Machine-learning estimates, not calculations

Calculations on Fm$\bar{3}$m TiC(100) on R$\bar{3}$m Pt$_3$Te$_4$(0001) with ML-predicted r2SCAN+rVV10 yield a work of separation of 0.64 J/m2.
Calculations on Cmcm YSi(111) on Cmcm Hf$_3$AlN(001) with ML-predicted r2SCAN+rVV10 yield a work of separation of 2.47 J/m2.
Calculations on R$\bar{3}$c Ni$_3$C(10$\bar{1}$4) on R$\bar{3}$ CaSnO$_3$(10$\bar{1}$4) with ML-predicted r2SCAN+rVV10 (remark: this method failed a lab check: work of separation) yield a work of separation of 1.89 J/m2.
Calculations on Ni(111) on Mo2N(100) (anti-anatase structure) with ML-predicted r2SCAN+rVV10 (remark: this method has passed no lab check, and failed one on pairs that react) yield a work of separation of 3.77 J/m2.